# ML estimates for possibly hypothetical materials

ML-DFT (r2SCAN) run on Cu6TaNbSe8 (F-43m) finished: maximum e31,f of a clamped film = 0.123 C/m²
ML-r2SCAN+rVV10 and r2SCAN run on Tl2S2 (P-62m, hexagonal) finished: maximum e31,f of a clamped film = 0.41 C/m²